Calculated results with some random noise added

{"compound": "diamond cubic Si", "space_group": "Fd-3m", "system": "Ge-on-Si substitution adjacent to one O atom in an interstitial position", "method": "approximate HSE06", "binding energy (Fermi level at mid-gap) [eV]": 0.11}
{"compound": "Hf0.5Zr0.5O2 in hafnia's polar orthorhombic form, with Hf and Zr in alternate (001) planes", "system": "Ti on the Hf sublattice immediately neighbouring the N_O substitutional defect", "method": "approximate HSE06", "pair binding energy at total charge +3 [eV]": 1.01}
{"compound": "wurtzite AlN", "space_group": "P63mc", "system": "nearest-neighbor pair of Ca at an Al site and a Be_Al substitution", "method": "approximate HSE06", "remark": "the host may rearrange around Be_Al–Ca_Al(+2)", "binding energy when E_F lies at the valence band's top [eV]": 0.76}
{"compound": "monoclinic HfO2", "system": "Ba on Hf's site next to a vacancy of O", "method": "approximate HSE06", "pair binding energy (Ba_Hf(-2) + v_O(-1) → Ba_Hf–v_O(-3)) [eV]": 0.56}
{"compound": "4H-SiC", "space_group": "P63mc", "system": "Mg on Si's site next to interstitial H", "method": "approximate HSE06", "binding energy (positive if they attract) (between neutral defects) [eV]": 3.65}
{"compound": "rutile SnO2", "system": "tantalum at a tin site beside aluminum substituting for tin", "method": "approximate HSE06", "binding energy (positive if they attract) (between neutral defects) [eV]": 2.24}
{"compound": "α-quartz SiO2", "space_group": "P3221", "system": "C_O-K_i pair", "method": "approximate HSE06", "binding energy for C_O(-2) + K_i(+1) → C_O–K_i(-1) [eV]": 3.77}
{"compound": "zinc-blende GaAs", "system": "complex of a Si_Ga substitution and a Zn atom occupying a Ga site", "method": "approximate HSE06", "binding energy (positive if they attract) (Fermi level at mid-gap) [eV]": 0.09}
{"compound": "β-Ga2O3", "system": "single C atom replacing O directly beside Fe on the Ga sublattice", "method": "approximate HSE06", "binding energy (positive if they attract) (C_O(+3) + Fe_Ga(0) → C_O–Fe_Ga(+3)) [eV]": 0.08}
{"compound": "wurtzite GaN", "space_group": "P63mc", "system": "Zn at a Ga site beside a Sn_Ga substitution", "method": "approximate HSE06", "binding energy of the complex formed via Sn_Ga(+1) + Zn_Ga(-1) → Sn_Ga–Zn_Ga(0) [eV]": 0.4}
{"compound": "sapphire (Al2O3)", "system": "1NN complex of C at a site normally held by O with C on the Al sublattice", "method": "approximate HSE06", "remark": "a level of C_Al–C_O may be missing", "pair binding energy (C_Al(+1) + C_O(-1) → C_Al–C_O(0)) [eV]": 4.05}